| compound | space group | case | functional | remark | result |
|---|---|---|---|---|---|
| amorphous Si0.76Hf0.24OxNy (N/(N+O) = 0.23) | - | - | ML-r2SCAN+rVV10 | a learned potential made the glass | tensile modulus 106 GPa |
| Ag3BO3 | P21/c | Sr substitutional on Ag | ML-HSE06 hybrid DFT | further charges may be stable | trap level E_t − E_v (+1/0) 1.76 eV |
| Y3Pd2In | P4/mmm | - | ML-r2SCAN meta-GGA | - | predicted bandgap energy 0.00 eV |
| Ti2Pd6Au3Se10 | P-3m1 | (10-10) face | ML-r2SCAN+rVV10 | - | surface energy σ 0.68 J m-2 |